Within ML-r2SCAN+rVV10, HfCl3 (2L) (remark: this method failed a lab check) is found to have an interfacial work of separation of 0.199 J/m^2. Within ML-r2SCAN+rVV10, Zn3Tl2S6 (2L) (remark: this method failed a lab check) is found to have an interfacial work of separation of 0.425 J/m^2. FeGa2S4 (2L) was studied in ML-r2SCAN+rVV10 (remark: this method failed a lab check), where its interfacial work of separation equals 0.263 J/m^2. RbCSeO3F3 (2L) was studied in ML-r2SCAN+rVV10 (remark: this method failed a lab check), where its interfacial work of separation equals 0.165 J/m^2. Within ML-r2SCAN+rVV10, CdBr2 (2L) (remark: this method failed a lab check) is found to have an interfacial work of separation of 0.185 J/m^2. ZnSe (2L) was studied in ML-r2SCAN+rVV10 (remark: this method failed a lab check), where its interfacial work of separation equals 0.321 J/m^2. bilayer SnI4O12 was studied in ML-r2SCAN+rVV10 (remark: this method failed a lab check), where its interfacial work of separation equals 0.732 J/m^2. TaPd2Te2 (2L) was studied in ML-r2SCAN+rVV10 (remark: this method failed a lab check), where its interfacial work of separation equals 0.374 J/m^2. Within ML-r2SCAN+rVV10, TiSnSe4 (2L) (remark: this method failed a lab check) is found to have an interfacial work of separation of 0.306 J/m^2. ThLaS6 (2L) was studied in ML-r2SCAN+rVV10 (remark: this method failed a lab check), where its interfacial work of separation equals 0.319 J/m^2. bilayer Nb2PtS6 was studied in ML-r2SCAN+rVV10 (remark: this method failed a lab check), where its interfacial work of separation equals 0.352 J/m^2. Pt2SbI2 (2L) was studied in ML-r2SCAN+rVV10 (remark: this method failed a lab check), where its interfacial work of separation equals 0.343 J/m^2. bilayer UNCl3 was studied in ML-r2SCAN+rVV10 (remark: this method failed a lab check), where its interfacial work of separation equals 0.206 J/m^2. bilayer Ti2AsTe2 was studied in ML-r2SCAN+rVV10 (remark: this method failed a lab check), where its interfacial work of separation equals 0.371 J/m^2. Within ML-r2SCAN+rVV10, V2Te3 (2L) (remark: this method failed a lab check) is found to have an interfacial work of separation of 0.343 J/m^2. AgNH3Br (2L) was studied in ML-r2SCAN+rVV10 (remark: this method failed a lab check), where its interfacial work of separation equals 0.325 J/m^2.